crystal & theory & remark & formation energy [eV atom⁻¹] \\
\hline
amorphous Ge28Te5Se47S20 & ML-r2SCAN+D3 & a learned potential made the glass & -0.17 \\
amorphous gallium-germanium-arsenic-selenium (17 at.% Ga, 10 at.% Ge, 14 at.% As and 59 at.% Se) & ML-r2SCAN+D3 & a learned potential made the glass & -0.30 \\